Approximate values from a learned model for possibly hypothetical materials.

ML-r2SCAN+rVV10 predicts that BiOCl monolayer supported on Cr(110) has an unrelaxed work of adhesion of 1.5 J m⁻².
ML-r2SCAN+rVV10 predicts that ZrSe2 monolayer supported on Y(0001) has an unrelaxed work of adhesion of 2.4 J m⁻².